{"formula": "CaBeS2", "sg": "Pmmn, orthorhombic", "xc": "ML-r2SCAN and r2SCAN+rVV10", "low-frequency dielectric constant": 11.1}
{"formula": "Ba2La2Se5", "sg": "Cmcm, orthorhombic", "xc": "ML-r2SCAN+rVV10", "low-frequency dielectric constant": 16.1}
{"formula": "LuY(CO3)2", "sg": "C2/c", "xc": "ML-DFT (r2SCAN)", "low-frequency dielectric constant": 10.6}
{"formula": "potassium chlorate", "sg": "Pnma, orthorhombic", "xc": "ML-DFT-PBEsol", "low-frequency dielectric constant": 5.65}
{"formula": "Cr2TiO3(TeO3)", "sg": "R3", "xc": "ML-hybrid DFT (HSE06)", "low-frequency dielectric constant": 17.7}
{"formula": "La5YO6Te3", "sg": "Imm2, orthorhombic", "xc": "ML-DFT (r2SCAN)", "low-frequency dielectric constant": 20.3}
{"formula": "magnesium pyroarsenate", "sg": "C2/c, monoclinic", "xc": "ML-PBEsol+U", "low-frequency dielectric constant": 7.8}
{"formula": "ZrIn2Ga2O7F2", "sg": "Pmma, orthorhombic", "xc": "ML-DFT (r2SCAN)", "low-frequency dielectric constant": 14.7}
{"formula": "Th3Ni3Sb4", "sg": "I-43d, cubic", "xc": "ML-DFT (r2SCAN)", "low-frequency dielectric constant": 34.0}
{"formula": "Be2V3O8", "sg": "C2/m, monoclinic", "xc": "ML-hybrid DFT (HSE06)", "low-frequency dielectric constant": 26.8}
{"formula": "MoSiO5", "sg": "P4/mnc", "xc": "ML-hybrid DFT (HSE06)", "low-frequency dielectric constant": 9.3}
{"formula": "Rb2PbS3", "sg": "P63/mcm, hexagonal", "xc": "ML-DFT (r2SCAN)", "low-frequency dielectric constant": 12.6}